{"formula": "BaIr3Si2(20-21)", "sg": "P6/mmm", "xc": "ML-r²SCAN", "surface formation energy [J m⁻²]": 1.40}
{"formula": "RbNaMoO4", "sg": "Cc", "case": "(13-3) surface", "xc": "ML-r²SCAN", "surface formation energy [J m⁻²]": 0.30}
{"formula": "BaSnSiS4", "sg": "P21/m", "case": "(010) surface", "xc": "ML-r²SCAN+rVV10", "surface formation energy [J m⁻²]": 0.34}
{"formula": "Ga2W3N6", "sg": "P63/mcm", "case": "(10-10) surface", "xc": "ML-r²SCAN", "surface formation energy [J m⁻²]": 2.41}
{"formula": "CSiN2(11-20)", "sg": "P3m1", "xc": "ML-r²SCAN+rVV10", "surface formation energy [J m⁻²]": 1.19}
{"formula": "Al4Au5(11-3)", "sg": "C2/m", "xc": "ML-r²SCAN", "surface formation energy [J m⁻²]": 0.91}
{"formula": "CaMgFe2Ti2(PO4)6(10-14)", "sg": "R3", "xc": "ML-r²SCAN+U", "surface formation energy [J m⁻²]": 0.81}
{"formula": "TiF4 (titanium(IV) fluoride)", "sg": "I41/amd", "case": "(112) surface", "xc": "ML-r²SCAN", "surface formation energy [J m⁻²]": 0.25}
{"formula": "NiPdSi2(100)", "sg": "Pmc21", "xc": "ML-RPBE", "surface formation energy [J m⁻²]": 1.39}
{"formula": "Ca5GaBi3P(110)", "sg": "P2/m", "xc": "ML-r²SCAN", "surface formation energy [J m⁻²]": 0.51}
{"formula": "Hf2GeSe2(0001)", "sg": "R-3m", "xc": "ML-r²SCAN+rVV10", "surface formation energy [J m⁻²]": 0.15}
{"formula": "HfPdGe", "sg": "Pnma", "case": "(100) surface", "xc": "ML-r²SCAN", "surface formation energy [J m⁻²]": 2.26}